ML-r²SCAN predicts that FeBSN4O3 (No. 1) (remark: without LO-TO splitting) has a highest Γ-point phonon frequency of 2007 cm-1. ML-r²SCAN predicts that RhZnSi (No. 137) has a modulus of elasticity in shear of 50 GPa. ML-r2SCAN+rVV10 gives amorphous tin-aluminum-arsenic-selenium (15 at.% Sn, 8 at.% Al, 34 at.% As and 43 at.% Se) (remark: a learned potential made the glass) an elastic modulus of 24 GPa. ML-r2SCAN+rVV10 gives BL MgTl2Se4 (remark: this method failed a lab check) a work of separation W_sep of 0.28 J/m². ML-r²SCAN gives CsKAuF6 (No. 44) a CBM effective mass of 9 m_e. an ML model of the study of adsorption in HSE06+D4 (starting from r2SCAN's structures) gives a W3PtSi2(201) slab (No. 12) a CO adsorption energy (HSE06+D4) of -2.2 eV. ML-r²SCAN gives La6Co9Ni10Sn2Mo3 (No. 44) a predicted electronic band gap of 0.0 eV. ML-r²SCAN predicts that a La2AlB10(116) slab (No. 119) has a work function of 3.8 eV. an ML model of an optimally tuned hybrid predicts that Sc3GaO6 (No. 148) has a predicted electronic band gap of 7.3 eV. ML-r²SCAN gives RhPb2/Ge(111) an interfacial energy σ of 0.3 J/m². ML-r²SCAN predicts that ordered Sr0.5Ca0.5O2H (No. 10) has a bulk modulus K of 58 GPa. ML-r²SCAN gives Ag3Sb/3C-SiC(100) an interfacial energy σ of 1.7 J/m².